Task: estimate the ML-r²SCAN result for cobalt-nickel-yttrium glass (44 at.% Co, 35 at.% Ni and 21 at.% Y) (remark: a learned potential made the glass).
Answer: material density 7.43 g/cm³

Task: estimate the ML-r2SCAN+rVV10 result for amorphous Hf-Lu-Mg-O (cation ratio Hf:Lu:Mg = 45:30:25) (remark: a learned potential made the glass).
Answer: material density 8.30 g/cm³

Q: What does ML-r2SCAN with HSE06 band edges give for copper at the manganese position in columbite-type manganese(II) tantalate (remark: further charges may be stable)?
A: The (+1/0) defect level above the top of the valence band is 0.99 eV.

Task: estimate the ML-r²SCAN result for amorphous Al₂₉.₇Zr₆.₉Si₆.₅O₂₈.₅N₂₈.₅ (remark: a learned potential made the glass).
Answer: zero-frequency dielectric constant 12.0

Q: What does ML-r2SCAN+U+rVV10 give for Ba1 Cr4 La4 O15 Ti1 (space group Cmmm)?
A: The shear elastic modulus is 111 GPa.

Task: estimate the ML-r²SCAN result for amorphous SiN₀.₂₅ (2.320 g/cc) (remark: a learned potential made the glass).
Answer: zero-frequency dielectric constant 15.2

Task: estimate the ML-r2SCAN with hybrid band edges result for a SnₓSi₁₋ₓO₂ (x = 0.7) gate dielectric on 4H-SiC (remark: a learned potential made the glass; this method failed a lab check).
Answer: conduction band offset (CBO, Sn₀.₇Si₀.₃O₂ relative to 4H-SiC) -1.26 eV

Q: What does ML-r²SCAN give for Bi3 Co1 Ni2 Ti3 (space group I4̄m2)?
A: The shear elastic modulus is 61 GPa.

Task: estimate the ML-r²SCAN result for amorphous La-Al-Ta-O (cation ratio La:Al:Ta = 45:42:13) (remark: a learned potential made the glass).
Answer: zero-frequency dielectric constant 17.6

Q: What does ML-r2SCAN+rVV10 give for amorphous Ge22Se61S17 (remark: a learned potential made the glass)?
A: The material density is 3.80 g/cm³.

Task: estimate the ML-HSE06 result for Na1 O6 Os1 Pb2 (space group P2₁/c).
Answer: estimated band-gap energy 0.61 eV

Task: estimate the ML-r2SCAN+rVV10 result for the (110) surface plane of Co1 Si1 Tm1 (space group P4/nmm).
Answer: E_vac − E_F 3.70 eV